Surrogate-model predictions

When the orthorhombic NbB(111)/hexagonal Ru(10-10) interface is calculated with ML-predicted r²SCAN+rVV10, the W_sep is 5.48 J m-2.
When the tetragonal MoSi2(101)/body-centered cubic Nb(110) interface is calculated with ML-predicted r²SCAN+rVV10, the W_sep is 4.35 J m-2.
We ran ML-predicted r²SCAN+rVV10 on the rhombohedral NaRhO2(0001)/cubic SrF2(111) interface and found that its W_sep is 0.39 J m-2.
When the cubic ZrRu(100)/orthorhombic BaZnF4(010) interface is calculated with ML-predicted r²SCAN+rVV10 (remark: this method failed a lab check: work of separation), the W_sep is 1.41 J m-2.
We ran ML-predicted r²SCAN+rVV10 on the zircon TbVO4(110)/orthorhombic Cu3AsS4(110) interface and found that its W_sep is 0.45 J m-2.
We ran ML-predicted r²SCAN+rVV10 on the orthorhombic SiSe2(110)/tetragonal ZnGa2Te4(100) interface and found that its W_sep is 0.19 J m-2.
When CuPd(110) bonded to Ta2O5(111) is calculated with ML-predicted r²SCAN+rVV10 (remark: this method failed a lab check: a work of adhesion's change between two substrates), the W_sep is 1.09 J m-2.
We ran ML-predicted r²SCAN+rVV10 on the rhombohedral PdCoO2(01-12)/hexagonal VB2(10-11) interface and found that its W_sep is 2.31 J m-2.
When the trigonal GeO2(10-10)/orthorhombic LaGaO3(110) interface is calculated with ML-predicted r²SCAN+rVV10, the W_sep is 2.35 J m-2.
We ran ML-predicted r²SCAN+rVV10 on the orthorhombic Ag2BaSnSe4(010)/tetragonal BaSe3(100) interface and found that its W_sep is 0.49 J m-2.
We ran ML-predicted r²SCAN+rVV10 on P21/c Ag2SiS3(10-1) on P-6m2 GaSe(0001) and found that its W_sep is 0.26 J m-2.
When the tetragonal Ba2HfS4(001)/orthorhombic GeAsSe(001) interface is calculated with ML-predicted r²SCAN+rVV10, the W_sep is 0.32 J m-2.
When Fm-3m ThP(100) on Fd-3m Ge(111) is calculated with ML-predicted r²SCAN+rVV10 (remark: this method failed a lab check: work of separation), the W_sep is 1.51 J m-2.
When RuAl(110) bonded to rutile-structured SiO2(100) is calculated with ML-predicted r²SCAN+rVV10 (remark: this method failed a lab check: a work of adhesion's change between two substrates), the W_sep is 0.5 J m-2.
When the C54 RuAl2(001)/cubic Rb2S(111) interface is calculated with ML-predicted r²SCAN+rVV10, the W_sep is 0.37 J m-2.
We ran ML-predicted r²SCAN+rVV10 on Fm-3m Co2MnGe(110) on Cc Cu2GeSe3(010) (remark: this method failed a lab check: work of separation) and found that its W_sep is 2.03 J m-2.
When the α-V3S(110)/cubic HfRu(110) interface is calculated with ML-predicted r²SCAN+rVV10, the W_sep is 3.6 J m-2.
When P-3m1 Ta2C(0001) on I41/a CaMoO4(101) is calculated with ML-predicted r²SCAN+rVV10 (remark: this method failed a lab check: work of separation), the W_sep is 1.36 J m-2.
When Fm-3m Ag(111) on I4/mcm AgAuF4(112) is calculated with ML-predicted r²SCAN+rVV10 (remark: this method failed a lab check: work of separation), the W_sep is 1.16 J m-2.
When Fm-3m Pd(110) on P4/mmm BaNb4O6(001) is calculated with ML-predicted r²SCAN+rVV10, the W_sep is 1.86 J m-2.
When the tetragonal PdHg(110)/orthorhombic Y3Ge4(001) interface is calculated with ML-predicted r²SCAN+rVV10, the W_sep is 1.9 J m-2.
When the cubic ScSe(100)/cubic Laves phase YPt2(111) interface is calculated with ML-predicted r²SCAN+rVV10, the W_sep is 2.14 J m-2.
We ran ML-predicted r²SCAN+rVV10 on the hexagonal TaB2(0001)/orthorhombic TaNi3(001) interface and found that its W_sep is 5.3 J m-2.
When the hexagonal YSi2(11-20)/cubic LuPd(100) interface is calculated with ML-predicted r²SCAN+rVV10, the W_sep is 2.55 J m-2.